Estimates, from a fitted model

# ML-estimated C44 [GPa]; ML-estimated volume per atom [Å³]; ML-estimated enthalpy of formation from the elements [eV/atom]
Rb2SeBr6 | 9.4 32.4 -1.03
VMoP | 147 13.36 -0.70
Fe2.925Ca0.081Mg0.069Al1.71B0.19Si3O12 | 88 9.62 -2.74
Al2Ge3O12Sr3 | 78 11.98 -2.90
Mn0.71Pd0.29 | 85 14.66 -0.25
Rb0.85Cs0.15 | 1.37 93.5 -0.01
Hf(TeO4)2 | 106 12.03 -1.81
Sr2MgHgH7 | 27.6 12.84 -0.40
K3PbI5 | 6.0 43.1 -1.28
Y3ScS6 | 35.0 22.6 -2.35
F-43m NiCl | 15.4 17.89 -0.66
Zn0.74Fe0.18Mg0.0736Mn0.0064Al1.99O4 | 142 9.57 -3.06
ErCu1.9Ga10.1 | 38.5 17.08 -0.24
CsBa4AlF12 | 19.0 17.82 -4.01
Mg6NiSe4S3 | 35.7 19.89 -1.39
Co23O6 | 56 10.85 -0.35